Properties predicted by machine learning for materials that may not exist.

When Pnma SrRuO3(100) on Pn-3m Cu2O(110) is calculated with ML-r²SCAN+rVV10 (remark: this method failed a lab check), the work of separation is 1.70 J/m².
We ran ML-r²SCAN+rVV10 on amorphous Al40Hf44S16 (remark: a learned potential made the glass) and found that its formation energy is -0.60 eV/atom.